## MoAs2S6 [P-31m]
ML-r2SCAN+U shifted to the HSE06 gap results
optical anisotropy Δn in the long-wavelength limit: 1.1

## Mg₅NbO₆ [C2/m, no. 12]
ML-r2SCAN+U and HSE06 results
ω_LO,max: 697 1/cm